Surrogate-model predictions for materials that may not exist:

We ran ML-r²SCAN+D3 on amorphous germanium-silicon-arsenic-sulfur (28 at.% Ge, 11 at.% Si, 18 at.% As and 43 at.% S) (remark: a learned potential made the glass) and found that its ΔE_form is -0.23 eV/atom. We ran ML-r²SCAN on As1 O1 S1 Sb1 Se1 (P2_1) (at 300 K) and found that its lattice thermal conductivity without isotope scattering is 1.21 W/mK. When HfSe3 (001) (P2_1/m)/Sc2S3 (001) (Fddd) is calculated with ML-r²SCAN+rVV10 with HSE06 band edges, the band offset VBM(HfSe3) − VBM(Sc2S3) is -0.19 eV. We ran ML-HSE06 on Cs1 O6 Th2 Y1 (P6_3/mmc) and found that its predicted Eg is 4.64 eV. We ran ML-r²SCAN on Cd2 N1 Sc6 (Fm-3m) and found that its bulk modulus K is 81 GPa. When a (113)-oriented surface of Nb1 Pd2 Zr1 (P4/mmm) is calculated with ML-PBEsol, the WF is 4.10 eV. When Mg1 Nd1 Si2 (I4_1/amd) is calculated with ML-r²SCAN, the bulk modulus K is 79 GPa. We ran an ML model of the study of a defect (r²SCAN+rVV10, against HSE06's band edges) on interstitial H in Hg2CdTe2S (Cmc21) (remark: further charges may be stable) and found that its mid-gap defect formation energy in the most favourable chemical-potential limit is 1.00 eV. We ran ML-r²SCAN+rVV10 with HSE06 band edges on GaSb (100) (F-43m)/ZnS (100) (F-43m) and found that its band offset VBM(GaSb) − VBM(ZnS) is 1.94 eV. We ran ML-r²SCAN+rVV10 with HSE06 band edges on Rh(111) on ZrO2(−111) (baddeleyite structure) and found that its Schottky barrier to the conduction band is 2.03 eV. We ran ML-r²SCAN on a crystalline Hf3TaC4 electrode on amorphous Al2O3 (remark: a learned potential made the glass) and found that its unrelaxed work of separation is 1.41 J/m^2. We ran ML-r²SCAN+U on O7 P1 Si2 Zr1 (C2) (at 300 K) and found that its lattice thermal conductivity without isotope scattering is 4.1 W/mK. When CuAu (101) on a ThO2 (111) (fluorite type) substrate is calculated with ML-r²SCAN+rVV10 with HSE06 band edges, the Schottky barrier to the conduction band is 2.87 eV. When substitutional vanadium on the Zr site in O3 Sn1 Zr1 (R-3) is calculated with an ML model of the study of a defect (r²SCAN+rVV10, against HSE06's band edges) (remark: further charges may be stable), the mid-gap defect formation energy in the most favourable chemical-potential limit is 0.06 eV. When Sr6Am2Fe12MoO30 (P-1) is calculated with ML-r²SCAN+U and HSE06, the high-frequency dielectric constant is 4.34. When β-(Al0.375Ga0.625)2O3/β-AlIn0.5Ga0.5O3, (001) orientation, at the in-plane lattice constant of β-Al0.5Ga1.5O3 is calculated with an ML model of a dielectric-dependent hybrid + SOC (remark: this method failed a lab check), the band offset VBM(β-Al0.75Ga1.25O3) − VBM(β-AlIn0.5Ga0.5O3) is -0.19 eV. We ran ML-HSE06 + SOC on Al0.5Ga0.5As0.9375P0.0625/Al0.75Ga0.25As0.5P0.5, (110) orientation, at the in-plane lattice constant of GaAs (remark: this method failed a lab check) and found that its band offset VBM(Al0.5Ga0.5As0.9375P0.0625) − VBM(Al0.75Ga0.25As0.5P0.5) is 0.29 eV. We ran ML-r²SCAN+rVV10 on a film of ScAl3N4 (010) (Cm) [wurtzite (11-20)] on Al2TiO5 (023) (Cmcm) (remark: this method failed a lab check) and found that its interface separation energy is 1.63 J/m^2. We ran ML-r²SCAN on Al8 Re5 (I4/mmm) and found that its Drude plasma frequency is 2.92 eV. We ran ML-HSE06 on Be2 Na1 P9 Rb8 (P1) and found that its predicted Eg is 1.87 eV. We ran ML-r²SCAN+rVV10 with HSE06 band edges on P21/c As2Se3(010) on Cmce Ba5Sb4(100) and found that its band offset VBM(As2Se3) − VBM(Ba5Sb4) is -0.76 eV. When a crystalline VW electrode on amorphous SiO2 is calculated with ML-r²SCAN (remark: a learned potential made the glass), the unrelaxed work of separation is 2.28 J/m^2. When amorphous Ga55Sn33Ni12 oxide is calculated with ML-r²SCAN+rVV10 (remark: a learned potential made the glass), the mass per unit volume is 5.88 g cm⁻³. We ran ML-r²SCAN+rVV10 on C27H29NO6S (P1) and found that its mh* is 15.3 m₀.